Calculated results with some random noise added

- α-aluminum oxide (R3̄c), Y(Al)–Zn(Al) pair: approximate HSE donor level (+/0) above E_v 0.75 eV
- monoclinic hafnia, Ta(Hf)–Zr(Hf) pair: approximate HSE donor level (+/0) above E_v 5 eV